Machine-learning estimates, not calculations

Ti₂GaC(0001) (P6₃/mmc) grown on SrZnO₂(100) (Pnma) by estimated r2SCAN+rVV10 (remark: this method failed a lab check: work of separation) → work of interfacial separation 2.6 J/m²